Machine-learning estimates, not calculations

surrogate r2SCAN+rVV10 predicts that a hexagonal WC(101̄1)/CrB-type NiB(010) stack has an interfacial work of separation of 3.73 J/m^2.
surrogate r2SCAN+rVV10 predicts that a L12 HfIr₃(111)/hexagonal Sm(0001) stack has an interfacial work of separation of 4.03 J/m^2.
surrogate r2SCAN+rVV10 predicts that a B₂₇-TiB(101)/orthorhombic Sn₂S₃(001) stack (remark: this method failed a lab check: work of separation) has an interfacial work of separation of 3.67 J/m^2.
surrogate r2SCAN+rVV10 gives a tetragonal MnGa(001)/c-BN(110) stack (remark: this method failed a lab check: work of separation) an interfacial work of separation of 2.26 J/m^2.
surrogate r2SCAN+rVV10 predicts that Ni(001) on HfGeO4(112) (scheelite structure) (remark: this method failed a lab check: a work of adhesion's change between two substrates) has an interfacial work of separation of 2.19 J/m^2.
surrogate r2SCAN+rVV10 predicts that P63/mmc V2GaC(0001) on F-43m NiMnSb(100) has an interfacial work of separation of 4 J/m^2.
surrogate r2SCAN+rVV10 predicts that a cubic NiAl(110)/hexagonal Hf₃Al₃C₅(0001) stack has an interfacial work of separation of 3.1 J/m^2.
surrogate r2SCAN+rVV10 predicts that an orthorhombic Ir₂Si(100)/hexagonal Pr(0001) stack has an interfacial work of separation of 4.22 J/m^2.
surrogate r2SCAN+rVV10 predicts that a bcc K(110)/cubic YB₁₂(111) stack has an interfacial work of separation of 1.46 J/m^2.
surrogate r2SCAN+rVV10 gives I4/mcm CoSn2(100) on P4/mmm MnIr(112) an interfacial work of separation of 2.81 J/m^2.
surrogate r2SCAN+rVV10 predicts that an orthorhombic IrSi(101)/cubic MgAu(110) stack has an interfacial work of separation of 2.41 J/m^2.
surrogate r2SCAN+rVV10 predicts that P42/mnm IrO2(110) on Pnnm PtO2(010) (remark: this method failed a lab check: work of separation) has an interfacial work of separation of 1.26 J/m^2.
surrogate r2SCAN+rVV10 gives a tetragonal PdHg(110)/monoclinic HfSe₃(001) stack (remark: this method failed a lab check: work of separation) an interfacial work of separation of 0.79 J/m^2.
surrogate r2SCAN+rVV10 gives a fcc Ni(111)/rhombohedral Sb(011̄5) stack an interfacial work of separation of 2.09 J/m^2.
surrogate r2SCAN+rVV10 gives a TiO₂(110) [P4₂/mnm]/orthorhombic AlO₂H(100) stack an interfacial work of separation of 0.36 J/m^2.
surrogate r2SCAN+rVV10 predicts that an orthorhombic NiGe(001)/cubic NiMnSb(111) stack has an interfacial work of separation of 2.83 J/m^2.
surrogate r2SCAN+rVV10 predicts that a cubic HoTl(111)/orthorhombic Ag₂SeO₄(001) stack (remark: this method failed a lab check: work of separation) has an interfacial work of separation of 3.59 J/m^2.
surrogate r2SCAN+rVV10 gives a Cu(111)/Sr-terminated SrVO₃(001) stack (remark: this method has passed no lab check, and failed one on pairs that react) an interfacial work of separation of 1.04 J/m^2.
surrogate r2SCAN+rVV10 gives a trigonal Ti₂O(101̄0)/orthorhombic SiSe₂(010) stack (remark: this method failed a lab check: work of separation) an interfacial work of separation of 2.76 J/m^2.
surrogate r2SCAN+rVV10 predicts that a hexagonal Mn₅Ge₃(101̄0)/cubic NiMnSb(110) stack has an interfacial work of separation of 2.41 J/m^2.
surrogate r2SCAN+rVV10 predicts that a MoSi2-type TaNi₂(110)/cubic HfN(100) stack has an interfacial work of separation of 3.23 J/m^2.
surrogate r2SCAN+rVV10 predicts that R-3m PtCoO2(11-20) on P63mc GaN(10-10) (remark: this method failed a lab check: work of separation) has an interfacial work of separation of 2.06 J/m^2.
surrogate r2SCAN+rVV10 predicts that a WC-type MoP(0001)/monoclinic CuAl(112̄) stack has an interfacial work of separation of 4.07 J/m^2.
surrogate r2SCAN+rVV10 predicts that a cubic Mo₃Si(100)/tetragonal NbP(001) stack has an interfacial work of separation of 5.19 J/m^2.